Estimated by a model fitted to DFT

crystal; space group; case; theory; remark; transition level above valence band (0/-1) [eV]
molybdenite (MoS2); P6_3/mmc; gallium-vacancy pair (Ga(Mo)–V(S)); ML-predicted HSE06; shallow levels aren't counted; 0.47